Surrogate-model predictions

Calculations on hexagonal Pt2B(0001) with a titanium disilicide (010) (Cmcm) overlayer with ML-r2SCAN+rVV10 yield a work of separation of 3.95 J/m².
With ML-r2SCAN+rVV10, we obtain for the dimolybdenum boride (101)/gallium(010) interface (remark: this method has passed no lab check, and failed one on pairs that react) a work of separation of 3.56 J/m².
Calculations on Pm-3m ZrRu(111) on P-31m InSiTe3(0001) with ML-r2SCAN+rVV10 (remark: this method failed a lab check: work of separation) yield a work of separation of 2.53 J/m².
Calculations on cubic calcium selenide (100) with a defect chalcopyrite zinc indium selenide (100) overlayer with ML-r2SCAN+rVV10 yield a work of separation of 0.26 J/m².
Calculations on hexagonal aluminum nitride (10-10) with a tetragonal zirconium silicon selenide (001) overlayer with ML-r2SCAN+rVV10 (remark: this method failed a lab check: work of separation) yield a work of separation of 0.52 J/m².
Calculations on cubic FeCo(110) with a titanium disilicide (001) (Cmcm) overlayer with ML-r2SCAN+rVV10 yield a work of separation of 4.05 J/m².
With ML-r2SCAN+rVV10, we obtain for tetragonal Ti5Se4(110) with an orthorhombic ZrPtGe(100) overlayer a work of separation of 2.01 J/m².
Calculations on Fm-3m Ag(100) on Fm-3m NiSi2(111) with ML-r2SCAN+rVV10 yield a work of separation of 2 J/m².
With ML-r2SCAN+rVV10, we obtain for tetragonal hafnium dihydride (101) with a monoclinic zirconium tritelluride (001) overlayer a work of separation of 0.93 J/m².
Calculations on rhombohedral KLaTe2(0001) with a CsCl-type TiTc(100) overlayer with ML-r2SCAN+rVV10 (remark: this method failed a lab check: work of separation) yield a work of separation of 0.39 J/m².
With ML-r2SCAN+rVV10, we obtain for hexagonal lanthanum fluoride selenide (10-10) with a cubic YPd3(100) overlayer (remark: this method failed a lab check: work of separation) a work of separation of 1.1 J/m².
Calculations on hexagonal rhenium(10-10) with a cubic MgPd(110) overlayer with ML-r2SCAN+rVV10 yield a work of separation of 3.35 J/m².
With ML-r2SCAN+rVV10, we obtain for cubic rubidium auride oxide (100) with a tetragonal indium sulfide (001) overlayer a work of separation of 0.79 J/m².
Calculations on Im-3m Li(100) on Pm-3m MgPd(110) with ML-r2SCAN+rVV10 yield a work of separation of 1.59 J/m².
Calculations on P63/mmc Tb(10-10) on Fm-3m KCl(100) with ML-r2SCAN+rVV10 (remark: this method failed a lab check: work of separation) yield a work of separation of 0.15 J/m².
With ML-r2SCAN+rVV10, we obtain for B1 potassium fluoride (100) with a cubic SrTl(110) overlayer (remark: this method failed a lab check: work of separation) a work of separation of 0.42 J/m².